Cs₄K₆Rb₅Al₅P₁₀ (space group No. 9) by ML-HSE06+D3 => E_f -0.6 eV atom⁻¹